Provenance: each value below was estimated by a machine-learned model emulating the named method, and none was calculated or measured. Some random noise has been added.

The ML-estimated r²SCAN+rVV10 prediction for the relaxed separation work (lower of the values for leaving the impurity on the film or on the substrate) of the Os(0001)/tetragonal zirconia-structured HfO2(101) interface after the addition of fluorine at an areal density of 13.4 nm^-2 (remark: this method failed a lab check: a work of adhesion's change between two substrates) is 1.5 J/m^2.
The pairing energy (neutral pair from neutral constituents, positive = bound) obtained with ML-estimated hybrid DFT (HSE06) for Fe incorporated on the Ga sublattice adjacent to a N interstitial defect in beta-Ga2O3 (C2/m) is 2.0 eV.
In the ML-estimated hybrid DFT (HSE06) description of the Hf-Cl pair (Hf_i–Cl_i) in Ge, the complex binding energy (neutral pair from neutral constituents, energy cost of separating the pair) is 0.43 eV.
The ML-estimated DFT (r2SCAN) interfacial segregation energy (energy at the preferred interface site, taking the semiconductor interior as zero) for one platinum atom in an interstitial position at the interface that Si(001) forms with amorphous Hf0.5Zr0.5O1.45N0.36 (remark: an idealized interface; a learned potential made the glass) is -1.3 eV.
Within the ML-estimated hybrid DFT (HSE06) approximation, the neutral binding energy (referenced to the two isolated neutral defects, positive if pairing is favoured) for the tantalum adatom and the zirconium adatom side by side in single-layer MoTe2 takes the value 2.0 eV.
